Rough figures, taken from calculations and perturbed at random

approximate HSE06 gives a nearest-neighbor pair of a Cu_i interstitial and Al at a Hf site in m-HfO2 a binding energy, neutral complex from neutral partners of 5.35 eV.